Estimated by a model fitted to DFT

wurtzite gallium mononitride [P63mc], interstitial Cl atom complexed with Ga-site Nb by surrogate DFT-HSE06 -> binding energy E_b for (Nb_Ga-Cl_i)^3+ formed from Nb_Ga^2+ + Cl_i^+ (positive = bound) -0.52 eV
rutile tin(IV) oxide, interstitial Cu atom complexed with Sn-site Cu by ML-DFT-HSE06 -> binding energy E_b for (Cu_Sn-Cu_i)^2+ formed from Cu_Sn^0 + Cu_i^2+ (positive = bound) 1.67 eV
orthorhombic HfO2 (hafnium(IV) oxide) [Pca21], interstitial N atom complexed with Hf-site K by ML-predicted DFT-HSE06 -> binding energy E_b for E_F at midgap (positive = bound) 0.43 eV
monoclinic zirconium(IV) oxide [P21/c], interstitial vanadium atom complexed with Zr-site Ta by estimated DFT-HSE06 -> binding energy E_b for (Ta_Zr-vanadium_i)^4+ formed from Ta_Zr^+ + vanadium_i^3+ (positive = bound) -0.37 eV
alpha-SnO [P4/nmm], vacancy of O next to interstitial Cu by ML-DFT-HSE06 -> binding energy E_b for E_F at the CBM (positive = bound) 0.82 eV
cubic zinc telluride, Zn-site Nb complexed with Zn-site Ge by estimated DFT-HSE06 -> binding energy E_b for (Ge_Zn-Nb_Zn)^3+ formed from Ge_Zn^2+ + Nb_Zn^+ (positive = bound) -0.49 eV
rutile TiO2 [P42/mnm], Si on Ti's site next to Sn on Ti's site by ML-predicted DFT-HSE06 -> binding energy E_b for (Si_Ti-Sn_Ti)^+ formed from Si_Ti^+ + Sn_Ti^0 (positive = bound) -0.01 eV
zinc-blende SiGe [F-43m], As on Si's site next to Br on Ge's site, an ordered alloy by ML-DFT-HSE06 -> binding energy E_b for E_F at midgap (positive = bound) 0.43 eV
h-BN [P63/mmc], Mg on B's site next to Zn on B's site by ML-estimated DFT-HSE06 -> binding energy E_b for (Mg_B-Zn_B)^+ formed from Mg_B^+ + Zn_B^0 (positive = bound) 1.18 eV
B4 zinc monoxide, Zn-site Na complexed with Zn-site Na by ML-DFT-HSE06 -> binding energy E_b for neutral defects (positive = bound) -0.07 eV
2H-tungsten(IV) sulfide [P63/mmc], interstitial C atom complexed with W-site Si by ML-estimated DFT-HSE06 -> binding energy E_b for E_F at the CBM (positive = bound) 1.45 eV
beta-trisilicon tetranitride [P63/m], interstitial Fe atom complexed with Si-site Fe by ML-DFT-HSE06 -> binding energy E_b for E_F at midgap (positive = bound) 1.53 eV